TiAl on Ga2AsSb(110)
functional: ML-DFT (r2SCAN)
energy per unit interface area: 0.5 J/m2

Hf in #194, isolated Pt solute atom
functional: ML-DFT (r2SCAN)
enthalpy of solution from the pure element: -1.0 eV

B8PdO8Br12 in #12
functional: ML-hybrid DFT (HSE06)
predicted E_g: 1.8 eV

InLuO4 in #13
functional: ML-DFT (r2SCAN)
bulk modulus B: 162 GPa